The following values are all machine-learning estimates of the named functional's results, rather than calculations or measurements. Some random noise has been added.

In the ML-hybrid DFT (HSE06) description of the Mn–P complex (Mnᵢ–P_Ge) in zinc-blende Si₀.₅Ge₀.₅ (an ordered alloy), the binding energy of the complex (positive = bound) for neutral pair from neutral constituents is 0.8 eV.
For reference, the ML-hybrid DFT (HSE06) binding energy (positive if they attract) (between neutral defects) for a hydrogen substitutional on germanium adjacent to a tantalum substitutional on silicon in zinc-blende SiGe (#216, ordered alloy) is 2.9 eV.
For the vacancy-centred SeS3V cluster in diamond cubic Si (Fd-3m), ML-hybrid DFT (HSE06) gives the overall cluster binding energy (all species neutral, positive when more stable than the fully separated parts) as 10.4 eV.
Modelling a vacancy whose nearest neighbours include two Ge and two P in diamond cubic Si (remark: all defects neutral) with ML-hybrid DFT (HSE06), one finds that the total cluster binding energy is about 4.4 eV.
The value we adopt for the ML-hybrid DFT (HSE06) pairing energy (neutral defects, energy cost of separating the pair) of a B_Ge-Sr_Si pair in zinc-blende Si₀.₅Ge₀.₅ (long-range-ordered alloy) is about 0.50 eV.
Note that the ML-hybrid DFT (HSE06) binding energy of the complex (isolated defects minus complex) for neutral pair from neutral constituents for Sb on Si's site next to interstitial Cr in diamond cubic Si (Fd-3m) is 0.0 eV.
If you need the association energy for neutral defects (isolated defects minus complex) for a defect pair of a substitutional Sn impurity and the Ta interstitial in diamond cubic elemental silicon (Fd-3m), ML-hybrid DFT (HSE06) gives 0.74 eV.
In this work, the total binding energy (fully separated minus clustered, neutral charge states throughout) for a vacancy decorated with three P and one Mg on adjacent substitutional sites in diamond-cubic Ge (Fd-3m) at the ML-hybrid DFT (HSE06) level is about 6.2 eV.
For the binding energy Eb (isolated defects minus complex) for neutral pair from neutral constituents of Cl at a substitutional site neighboring Mo at an interstitial site (Cl_{Si}–Mo_{i}) in silicon-I, ML-hybrid DFT (HSE06) yields about 2.0 eV.
As for a pair made of sodium replacing germanium and a germanium-site vacancy in zinc-blende Si0.5Ge0.5 (an ordered alloy), the complex binding energy (neutral defects, energy released on pairing) with ML-hybrid DFT (HSE06) comes out at 2.9 eV.
For the E_bind (neutral defects, positive means attraction) for O_i-Cl_i in diamond-cubic Ge, the ML-hybrid DFT (HSE06) value is 0.67 eV.
In the case of the Bi-Pd pair (Bi_Ge–Pd_i) in diamond-cubic Ge (Fd-3m), the binding energy (positive if they attract) (between neutral defects) from ML-hybrid DFT (HSE06) is 0.8 eV.
The ML-hybrid DFT (HSE06) data give the binding energy of the complex for neutral pair from neutral constituents (energy released on pairing) for Ag on Ge's site next to Sr on Ge's site in zinc-blende SiGe (F-43m, an ordered alloy) as 1.1 eV.
As for F on Si's site next to Mg on Si's site in zinc-blende SiGe (F-43m, an ordered alloy), the association energy (energy released on pairing) for neutral defects with ML-hybrid DFT (HSE06) comes out at 1.8 eV.
The table lists the ML-hybrid DFT (HSE06) binding energy (positive if they attract) (between neutral defects) for the (C(i)–Cr(i)) defect complex in zinc-blende Si0.5Ge0.5 (ordered alloy) as about 1.3 eV.
The association energy (neutral defects, energy released on pairing) obtained with ML-hybrid DFT (HSE06) for a substitutional Pt impurity at the Ge site neighboring a substitutional F impurity at the Ge site in zinc-blende SiGe (chemically ordered alloy) is 1.5 eV.
With exchange and correlation described by ML-hybrid DFT (HSE06), the binding energy for neutral defects (positive if bound) for the complex formed by a Pd substitutional and a Sc interstitial in Si-I is 1.99 eV.
